# Properties predicted by machine learning for possibly hypothetical materials (not calculations)

With ML-r2SCAN meta-GGA, we obtain for Au1 Cs3 Pb1 Si1 (space group I4$_{1}$/a) a Young's modulus (Y) of 16.1 GPa. Calculations on Ca4 Cu3 In3 Ni9 (space group P2/m) with ML-r2SCAN meta-GGA yield a Young's modulus (Y) of 121 GPa. Calculations on Lu4S3Br4O (space group P4/mbm) with ML-r2SCAN+rVV10 yield a Young's modulus (Y) of 59 GPa. Calculations on CaLu3Fe4Al8 (space group R-3m) with ML-r2SCAN meta-GGA yield a Young's modulus (Y) of 162 GPa. Calculations on Co1 Mg2 Mn5 O11 (space group P$\bar{1}$) with ML-r2SCAN+U yield a Young's modulus (Y) of 164 GPa. Calculations on Sr14Ca3La3Bi5TeSe12 (space group P31m) with ML-r2SCAN meta-GGA yield a Young's modulus (Y) of 67 GPa. With ML-DFT (PBEsol), we obtain for Ir1 Lu1 Ni2 Si1 (space group P4mm) a Young's modulus (Y) of 180 GPa. With ML-r2SCAN meta-GGA, we obtain for Be13 Dy1 (space group Fm$\bar{3}$c) a Young's modulus (Y) of 286 GPa.